Estimated by a model fitted to DFT

estimated r2SCAN run on fluorite-type calcium fluoride, interstitial Ge diffusion, -2 charge state finished: migration barrier = 0.95 eV
surrogate r2SCAN run on 3C-silicon carbide, vacancy-assisted diffusion of substitutional Na on Si sites, +1 charge state finished: migration barrier = 4.84 eV
estimated r2SCAN run on corundum alumina, interstitial Si diffusion, -2 charge state finished: migration barrier = 1.93 eV
ML-predicted r2SCAN run on bixbyite yttrium oxide, vacancy-assisted diffusion of substitutional As on O sites, -1 charge state finished: migration barrier = 2.59 eV
estimated HSE06 run on cuprite cuprous oxide, interstitial B diffusion, +3 charge state finished: migration barrier = 0.96 eV
ML-predicted HSE06 run on zinc selenide, interstitial Ru diffusion, +1 charge state finished: migration barrier = 0.63 eV
estimated r2SCAN run on rhombohedral yttrium oxyfluoride, interstitial S diffusion, neutral finished: migration barrier = 1.38 eV
estimated r2SCAN run on β-gallium oxide, interstitial Se diffusion, +6 charge state finished: migration barrier = 2.16 eV
ML-predicted r2SCAN run on germanium, interstitial Sb diffusion, neutral finished: migration barrier = 0.76 eV